Calculated results with some random noise added

- 4H-SiC in P63mc, As on Si's site next to Mg on Si's site: approximate HSE association energy (energy cost of separating the pair) for (As_Si-Mg_Si) (q = -1) formed from As_Si (q = +1) + Mg_Si (q = -2) 0.88 eV
- α-quartz SiO2, Ga–Cu complex (Ga_Si–Cu_i): approximate HSE association energy (energy cost of separating the pair) for neutral defects 6.61 eV